Estimates, from a fitted model

# ML-estimated elastic constant C11 [GPa]; ML-estimated formation enthalpy [eV per atom]; ML-estimated Debye temperature [K]
intermetallic Ta2.48Mn0.52: 300, -0.05, 281
NiICl5: 35, -0.56, 161
Rb2KBiCl6 (rubidium potassium bismuth chloride): 31, -1.75, 160
Fe0.94Ga0.06F3 (iron gallium fluoride) (Fd-3m): 90, -2.56, 394
ScAsO4: 290, -2.58, 584
RbKSO4: 52, -2.12, 294
TmCoSb (thulium cobalt antimonide): 170, -0.74, 274
Li3Sb4Br5O14: 75, -1.26, 256
TiB1.8715Si0.0985: 593, -1.03, 1143
YCo2Pd2C (yttrium cobalt palladium carbide): 240, -0.41, 310
Si0.8Co6.32W0.792Mo0.088: 310, -0.12, 446
Lu2CoGe3 (lutetium cobalt germanide) (P6_3/mmc): 200, -0.71, 297
Ho3Sm4V3O18: 210, -3.44, 399
Ga8In3As2P9: 130, -0.46, 370
intermetallic Ca3Ni4Fe4: 120, -0.08, 313
Ba0.25Sr0.75N2O6: 42, -1.14, 280